Neural-network predictions for known or invented materials (not first-principles results).

LiAgS (R-3m), (0001) surface by ML-r2SCAN => ionization potential 4.52 eV
NbLaBaO₅(1 0 0) surface (No. 19) by ML-r2SCAN => ionization potential 4.96 eV
InBe₂CN(11-20) surface (No. 185) by ML-r2SCAN => ionization potential 4.47 eV
BiFeOF₅(1 1 1) surface (No. 2) by ML-r2SCAN => ionization potential 7.70 eV
LiGaGe2As4 (Pmn21), (010) surface by ML-r2SCAN => ionization potential 4.50 eV
In₈As₆Te₃(0 1 0) surface (No. 8) by ML-r²SCAN+rVV10 => ionization potential 5.18 eV
SnCuNaTeSe(0 1 0) surface (No. 62) by ML-r2SCAN => ionization potential 4.12 eV
Al₂CuPS₂(0 0 1) surface (No. 119) by ML-r²SCAN+rVV10 => ionization potential 5.16 eV
Ba4TiHf2O12 (P63mc), (11-20) surface by ML-r2SCAN => ionization potential 4.59 eV
GaCd₂AgTe₄(1 0 2) surface (No. 121) by ML-r2SCAN => ionization potential 5.39 eV
RhSnCl5 (P21/c), (10-2) surface by ML-r2SCAN => ionization potential 7.00 eV
Ca₂GeO₄(0 0 1) surface (No. 139) by ML-r2SCAN => ionization potential 4.57 eV
AlCsO₂(1 1 0) surface (No. 33) by ML-r²SCAN+rVV10 => ionization potential 3.00 eV
Ta₂HPtI₅F₄(0 1 1) surface (No. 71) by ML-r²SCAN+rVV10 => ionization potential 5.81 eV
Y3Sc6In10N19 (R3m), (11-20) surface by ML-r2SCAN => ionization potential 4.22 eV
Lu4Hf2Ge3S13 (Cmc21), (100) surface by ML-r²SCAN+rVV10 => ionization potential 5.53 eV
CaMgTi2O8 (Pbcn), (111) surface by ML-r²SCAN+rVV10 => ionization potential 5.83 eV
orthorhombic VTmO₃(1 0 1) surface by ML-r2SCAN (remark: 4f levels left out) => ionization potential 3.33 eV
MoY₂CaO₆(0 1 0) surface (No. 1) by ML-r2SCAN => ionization potential 3.36 eV
CrRb₂O₃(1 1 0) surface (No. 15) by ML-r2SCAN => ionization potential 1.81 eV
WAlS₄(1 1 0) surface (No. 14) by ML-r²SCAN+U => ionization potential 5.73 eV
PrLiTe₂(10-14) surface (No. 166) by ML-r2SCAN (remark: 4f levels left out) => ionization potential 4.97 eV
ScSb₃Te₆(1 0 -1) surface (No. 6) by ML-r²SCAN+rVV10 => ionization potential 4.88 eV
RbSbF₆(1 1 0) surface (No. 206) by ML-r2SCAN => ionization potential 9.89 eV
La₂CdGeP₄(1 0 2) surface (No. 121) by ML-r2SCAN => ionization potential 4.25 eV
Zr₃BaO₄N₂(1 1 1) surface (No. 8) by ML-r2SCAN => ionization potential 4.73 eV
GaCa₃N₃(1 0 -2) surface (No. 14) by ML-r2SCAN => ionization potential 2.77 eV
Mg₄Li₁₀O₉(1 0 0) surface (No. 137) by ML-r2SCAN => ionization potential 4.22 eV
KBi2F12 (P-1), (001) surface by ML-r²SCAN+rVV10 => ionization potential 10.22 eV
GeSi₃O₈(1 0 1) surface (No. 4) by ML-r2SCAN => ionization potential 7.76 eV
K6ZnO4 (P63mc), (10-10) surface by ML-r²SCAN+rVV10 => ionization potential 1.71 eV
CdSrK₄Te₄(0 1 0) surface (No. 23) by ML-r²SCAN+rVV10 => ionization potential 4.06 eV